Ca$_3$Ce$_2$HfP$_6$ (C2/m), point defect Ag$_{\mathrm{i}}$ by an ML model of the study of a defect (r2SCAN, against HSE06's band edges) (remark: further charges may be stable) -> energy of formation of the defect with the Fermi energy at the gap centre, in the growth limit that favours it 0.98 eV
SiP$_2$ (silicon diphosphide) (Pbam), point defect S$_{\mathrm{P}}$, under the most favorable growth conditions for the defect by ML-r2SCAN+rVV10 with HSE06 band edges (remark: further charges may be stable) -> midgap formation energy 0.78 eV
In$_2$Ag$_4$SeO$_4$ (Pna2$_1$), point defect H$_{\mathrm{i}}$ by an ML model of the study of a defect (r2SCAN, against HSE06's band edges) (remark: further charges may be stable) -> energy of formation of the defect with the Fermi energy at the gap centre, in the growth limit that favours it 0.30 eV
KCd9P9 (P63mc), As on P's site, in the growth that favours it most by ML-r2SCAN with HSE06 band edges (remark: further charges may be stable) -> midgap formation energy -0.03 eV
KCeSiS$_4$ (P2$_1$/m), point defect Si$_{\mathrm{Ce}}$, under the most favorable growth conditions for the defect by ML-r2SCAN+rVV10 with HSE06 band edges (remark: further charges may be stable) -> midgap formation energy 1.89 eV
MgIn$_2$SiP$_4$ (I-42m), point defect P$_{\mathrm{i}}$, under the most favorable growth conditions for the defect by ML-r2SCAN+rVV10 with HSE06 band edges (remark: further charges may be stable) -> midgap formation energy 2.68 eV
Bi$_2$GeO$_5$ (Cmc2$_1$), point defect Sr$_{\mathrm{Bi}}$, under the most favorable growth conditions for the defect by ML-r2SCAN with HSE06 band edges (remark: further charges may be stable) -> midgap formation energy 0.50 eV
Nb$_2$Pd$_3$Se$_8$ (Pbam), point defect Ti$_{\mathrm{Nb}}$, under the most favorable growth conditions for the defect by ML-r2SCAN with HSE06 band edges (remark: further charges may be stable) -> midgap formation energy 0.39 eV
C$_4$H$_8$Br$_2$CdN$_8$ (P2$_1$/c), point defect V$_{\mathrm{N}}$, under the most favorable growth conditions for the defect by ML-r2SCAN+rVV10 with HSE06 band edges (remark: further charges may be stable) -> midgap formation energy 2.07 eV
Na$_8$Zn$_4$H$_8$Se$_3$O (P2$_1$/c), point defect V$_{\mathrm{O}}$, under the most favorable growth conditions for the defect by ML-r2SCAN with HSE06 band edges (remark: further charges may be stable) -> midgap formation energy 1.21 eV
ordered Hg$_{0.25}$Zn$_{0.75}$S (P-43m), point defect Ge$_{\mathrm{i}}$ by an ML model of the study of a defect (r2SCAN+rVV10, against HSE06's band edges) (remark: further charges may be stable) -> energy of formation of the defect with the Fermi energy at the gap centre, in the growth limit that favours it 2.98 eV
Cu2CdGeTeSe3 (Cm), Se on Te's site, in the growth that favours it most by ML-r2SCAN+rVV10 with HSE06 band edges (remark: further charges may be stable) -> midgap formation energy -0.05 eV
Ba$_3$TaP$_3$O (Pnma), point defect Mo$_{\mathrm{Ta}}$ by an ML model of the study of a defect (r2SCAN+rVV10, against HSE06's band edges) (remark: further charges may be stable) -> energy of formation of the defect with the Fermi energy at the gap centre, in the growth limit that favours it 0.49 eV
CsAgC$_2$ (P4$_2$/mmc), point defect C$_{\mathrm{Ag}}$, under the most favorable growth conditions for the defect by ML-r2SCAN with HSE06 band edges (remark: further charges may be stable) -> midgap formation energy 2.64 eV
InP (indium phosphide) (F-43m), point defect Mn$_{\mathrm{In}}$, under the most favorable growth conditions for the defect by ML-r2SCAN+rVV10 with HSE06 band edges (remark: further charges may be stable) -> midgap formation energy 0.82 eV
Sb$_4$(P$_2$Te$_6$)$_3$ (P-1), point defect Cl$_{\mathrm{Te}}$, under the most favorable growth conditions for the defect by ML-r2SCAN+rVV10 with HSE06 band edges (remark: further charges may be stable) -> midgap formation energy 0.66 eV
Al$_3$PO$_4$ (P6$_3$), point defect Cd$_{\mathrm{Al}}$, under the most favorable growth conditions for the defect by ML-r2SCAN with HSE06 band edges (remark: further charges may be stable) -> midgap formation energy 1.71 eV
In6Se7 (P21/m), F on Se's site, in the growth that favours it most by ML-r2SCAN+rVV10 with HSE06 band edges (remark: further charges may be stable) -> midgap formation energy 0.68 eV
zincblende magnesium telluride, point defect Ca$_{\mathrm{Mg}}$, under the most favorable growth conditions for the defect by ML-r2SCAN with HSE06 band edges (remark: further charges may be stable) -> midgap formation energy 0.69 eV
Cs$_2$ZrSnTe$_4$ (P2/c), point defect Ba$_{\mathrm{Cs}}$, under the most favorable growth conditions for the defect by ML-r2SCAN with HSE06 band edges (remark: further charges may be stable) -> midgap formation energy 0.44 eV
Sr2DyNbO6 (P21/c), Sc on Dy's site, in the growth that favours it most by ML-r2SCAN with HSE06 band edges (remark: further charges may be stable) -> midgap formation energy -0.09 eV
Sr$_6$Co$_3$SnSe$_3$O$_{16}$ (Cc), point defect Fe$_{\mathrm{Co}}$, under the most favorable growth conditions for the defect by ML-r2SCAN with HSE06 band edges (remark: further charges may be stable) -> midgap formation energy 1.02 eV
ordered Ge$_{0.5}$Si$_{0.5}$O$_2$ (P3$_1$21), point defect Sb$_{\mathrm{Ge}}$ by an ML model of the study of a defect (r2SCAN, against HSE06's band edges, with one trapped carrier's self-interaction removed) (remark: further charges may be stable) -> energy of formation of the defect with the Fermi energy at the gap centre, in the growth limit that favours it 1.29 eV
La$_3$TaO$_7$ (C222$_1$), point defect O$_{\mathrm{i}}$, under the most favorable growth conditions for the defect by ML-r2SCAN with HSE06 band edges (remark: further charges may be stable) -> midgap formation energy -0.05 eV
Ag$_2$GeS$_3$ (Cmc2$_1$), point defect F$_{\mathrm{S}}$, under the most favorable growth conditions for the defect by ML-r2SCAN with HSE06 band edges (remark: further charges may be stable) -> midgap formation energy 0.83 eV
Li$_2$CdGeS$_4$ (I-4), point defect Al$_{\mathrm{Ge}}$, under the most favorable growth conditions for the defect by ML-r2SCAN+rVV10 with HSE06 band edges (remark: further charges may be stable) -> midgap formation energy 0.20 eV
InF$_3$ (indium fluoride) (R-3c), point defect Ga$_{\mathrm{In}}$, under the most favorable growth conditions for the defect by ML-r2SCAN with HSE06 band edges (remark: further charges may be stable) -> midgap formation energy -0.11 eV
In3AlAs4 (P-43m), Zn on In's site by an ML model of the study of a defect (r2SCAN+rVV10, against HSE06's band edges) (remark: further charges may be stable) -> energy of formation of the defect with the Fermi energy at the gap centre, in the growth limit that favours it 0.22 eV
AgAl3As2Te2 (P-4m2), Tb incorporated on the Ag sublattice, growth conditions most conducive to defect formation by ML-r2SCAN+rVV10 with HSE06 band edges (remark: further charges may be stable) -> midgap formation energy 2.58 eV
CaSr$_3$Ti$_4$O$_{12}$ (I4mm), point defect K$_{\mathrm{i}}$ by an ML model of the study of a defect (r2SCAN, against HSE06's band edges) (remark: further charges may be stable) -> energy of formation of the defect with the Fermi energy at the gap centre, in the growth limit that favours it 4.67 eV
BaMgAsF (P4/nmm), point defect Al$_{\mathrm{Mg}}$, under the most favorable growth conditions for the defect by ML-r2SCAN with HSE06 band edges (remark: further charges may be stable) -> midgap formation energy -0.30 eV
Ba$_6$ZnZr(BO$_3$)$_6$ (P1), point defect Al$_{\mathrm{Zr}}$, under the most favorable growth conditions for the defect by ML-r2SCAN with HSE06 band edges (remark: further charges may be stable) -> midgap formation energy -0.29 eV